Estimates, from a fitted model

Columns: ML-estimated Debye temperature [K]; ML-estimated T_m [K]; ML-estimated mean atomic volume [Å³]; ML-estimated microhardness [GPa]
Co₁.₀₉Fe₀.₉₁CrGa | 420, 1433, 12.02, 5.0
PrFe3Ga2 | 340, 1487, 16.22, 6.5
Ni₂GeAs₂ | 310, 1056, 15.10, 6.1
Rb₂Ti₅Ga₃Hg₄ | 200, 1125, 22.5, 3.35
YBi₂ | 170, 1307, 29.2, 1.57
VAs₀.₉₂S₀.₀₈ | 420, 1749, 15.42, 6.6
BaCrBi₂Ru | 160, 1254, 26.6, 2.22
Mg₂InGe₂ | 240, 812, 21.2, 2.36